Source of all values: a machine-learned model estimating the named method's output, not calculations or measurements. Some random noise has been added.

The estimated r2SCAN result for the segregation energy (negative when the best interface site is more stable than a site inside the semiconductor) of the Zr5Ge3/Si(111) heterointerface hosting interstitial Zr (remark: an idealized interface) is -2.7 eV.
The entry for germanium containing one Nb atom in an interstitial position attached to a complex of one vacancy and one Si on adjoining lattice sites records the estimated HSE06 interstitial binding energy (relative to the existing neutral cluster and a distant neutral interstitial, positive if bound) as about 3.4 eV.
For one H atom in an interstitial position in the first coordination shell of Se on the As sublattice in zinc-blende GaAs (remark: all defects neutral), estimated HSE06 gives the defect-defect binding energy as 0.16 eV.
The estimated r2SCAN+rVV10 data give the film-substrate work of separation (including relaxation, with the impurity remaining on the surface where it is more stable) for the Ir(001)-on-rock salt-type TiN(001) interface carrying 5.0 C atoms per square nanometre (remark: this method has passed no lab check, and failed one on pairs that react) as about 2.1 J/m².
System: the vacancy-centred Bi3V cluster in germanium after capturing the Al interstitial; functional: estimated HSE06; sequential binding energy (energy with which the preformed neutral cluster holds one further neutral interstitial): 2.1 eV.
